Predictions of a model fitted to DFT for materials that may not exist (not simulated directly)

At the ML-r2SCAN+rVV10 level, amorphous gallium-germanium-selenium (18 at.% Ga, 28 at.% Ge and 54 at.% Se) (remark: a learned potential made the glass) shows a material density of 4.77 g cm⁻³.